Surrogate-model predictions

Fd-3m PrMg2(110)/F-43m CuI(110) interface
functional: ML-predicted r²SCAN+rVV10
remark: this method failed a lab check: work of separation
ideal work of separation: 1.49 J m-2

I4/m Hf5Te4(110) on Fd-3m MgSc2S4(100)
functional: ML-predicted r²SCAN+rVV10
remark: this method failed a lab check: work of separation
ideal work of separation: 0.77 J m-2

Im-3m Ta(110)/P4/mbm Mo3B2(100) interface
functional: ML-predicted r²SCAN+rVV10
ideal work of separation: 5.62 J m-2

P213 FeSi(100)/Pm-3m Na3OCl(100) interface
functional: ML-predicted r²SCAN+rVV10
ideal work of separation: 1.91 J m-2

P-6m2 WC(10-10)/Pm-3m ScF3(110) interface
functional: ML-predicted r²SCAN+rVV10
remark: this method failed a lab check: work of separation
ideal work of separation: 0.66 J m-2

P21/c LaTaO4(100)/Pnma LaRhO3(100) interface
functional: ML-predicted r²SCAN+rVV10
ideal work of separation: 1.44 J m-2

Fm-3m Co2FeAl(111)/Cmcm YGe(010) interface
functional: ML-predicted r²SCAN+rVV10
ideal work of separation: 3.16 J m-2

I-42d CuInTe2(001)/F-43m TmNiSb(100) interface
functional: ML-predicted r²SCAN+rVV10
ideal work of separation: 1.76 J m-2